| Compound | Space group | Case | Method | Result |
|---|---|---|---|---|
| V2Y2Si3O12 | C2/c, no. 15 | - | ML-r²SCAN+U | elastic shear modulus 72 GPa |
| La3MgN3 | P4/mmm | (110) surface | ML-r2SCAN | surface formation energy 0.69 J/m² |